According to ML-r²SCAN, YLa5Ge4 (P4/mmm) has a DOS at the Fermi level of 0.546 per eV per atom. According to ML-r²SCAN, Sn2SrS3 (P4_12_12) has an elastic stiffness C44 of 15.1 GPa. At the ML-r²SCAN level, Ru2KO6 (P6_3/mcm) shows a FM stabilisation energy against the most favourable competing order of -92 meV per magnetic atom. At the ML-r²SCAN level, RhTbBa3O6 (P-1) shows a below-bandgap Fresnel reflectance of 0.137. According to ML-r²SCAN, Al8Cr2Si3RhW2 (P4/mmm) has a largest spin magnetic moment in an atom-centered sphere of 2.08 μB. According to ML-r²SCAN, InLaN2 (I-42d) has a max. shear d coefficient of 62 pC/N. At the ML-r²SCAN level, HfUNa2N4 (P2/m) (at T = 300 K) shows a lattice thermal conductivity κ_L for 100 nm grains of 5.8 W/(m·K). According to ML-r²SCAN, SnFeTa6 (Pm-3) has an elastic stiffness C44 of 64.1 GPa. According to ML-r2SCAN+U, FeSrSi2O6 (P2_1/c) (at T = 300 K) has a percentage contribution of tunneling to thermal conductivity of 16.2. At the ML-r2SCAN+rVV10 level, YZn2F8 (P-1) shows a volume per atom of 12.6 Å³ per atom. According to ML-r²SCAN, Y3Co2Ti (Pnma) has an estimated band gap including spin-orbit coupling of 0.00 eV. According to ML-r2SCAN shifted to the HSE06 gap, Hg2UO2(SbO4)2 (P-1) has an α_dir(589 nm) of 0.0 per μm. At the ML-r2SCAN+rVV10 with HSE06 band edges level, the Pm-3m TmAu (110)/Cmcm Sr2Ta2O7 (010) interface (remark: this method failed a lab check; 4f levels left out) shows a p-type Schottky barrier height of 4.41 eV. At the ML-r2SCAN+U level, MoSrSbO6 (P-31c) shows a minimum lattice contribution to the thermal conductivity of 1.04 W/(m·K). According to ML-r²SCAN, SnPd6La2 (Immm) has an interband part of Im ε(ω) at a photon energy of 2 eV of 16.2. According to ML-r²SCAN, InAlPtPd (F-43m) has an absorption cross section per unit volume of a small sphere in water from 400 to 700 nm of 29.1 μm²/μm³. At the ML-GGA-PBEsol level, TcTaAl2 (Fm-3m) shows a total magnetic moment per atom of 0.000 μ_B/atom. According to ML-r²SCAN, InLu4SbN2 (P-6m2) has an elastic stiffness C12 of 66 GPa. At the ML-r2SCAN+rVV10 with HSE06 band edges level, the R-3m Sb (0001)/R-3m NaYS2 (0001) interface, coincidence cell 4 (remark: this method failed a lab check) shows a p-type Schottky barrier height of 0.64 eV. According to ML-r2SCAN+rVV10 shifted to the HSE06 gap, C12H8ClBiO2S2 (P-1) has an estimated E_onset − E_g of 0.084 eV. According to ML-r²SCAN, Sc2Ag3RhGa4 (P-4m2) has a solar absorptivity of the opaque material of 37.4 %. At the ML-r2SCAN+rVV10 level, P63mc CdSe(0001)A on F-43m BeSe(110) shows a shortest interfacial contact distance of 2.26 Å. According to ML-r²SCAN, Fe3MnO2N3 (P3m1) has a site magnetic moment (max.) of 3.43 μB. At the ML-HSE level, Mg3K2S4 (Ibam) shows a birefringence of 0.034.